A fitted model's guesses for possibly hypothetical materials (not first-principles results)

ScRh/GaAs(110) contact
functional: ML-r2SCAN
energy per unit interface area: 0.5 J m-2

Mn4Ta2O9 [P-3c1], at 300 K
functional: ML-r2SCAN
κ_lat without phonon-isotope scattering: 4 W/m·K

amorphous CoHfMo (atomic ratio Co:Hf:Mo = 77:21:2)
functional: ML-r2SCAN
remark: a learned potential made the glass; the modulus is about 15% above a fully relaxed glass's
Young's modulus: 145 GPa

orthorhombic ordered Cs₀.₂₅Rb₁.₇₅SiPb [Imma], temperature: 300
functional: ML-r2SCAN
average LTC at 300 K excluding isotope scattering, from r2SCAN Boltzmann transport calculations: 0.25 W/m·K

Y2SiB3 [Fmmm], (010) surface
functional: ML-RPBE
N adsorption energy (RPBE): -1.6 eV

cubic InP [F-43m], P-on-In antisite
functional: ML-HSE06
remark: further charges may be stable
(+/0) level relative to the valence band maximum: 1.1 eV

stannite SnZnAg₂S₄, N dopant on a S site
functional: ML-HSE06
remark: further charges may be stable
(0/-) level relative to the valence band maximum: 0.7 eV

monoclinic Dy₄MgO₇ [C2/c]
functional: ML-r2SCAN
electronic dielectric constant: 3.8